Machine-learning estimates, not calculations

1. tetragonal AlGaAs$_2$(100) [zincblende (110)]/monoclinic ZnWO$_4$(110) interface: ML-estimated r²SCAN+rVV10 work of separation 1.05 J/m²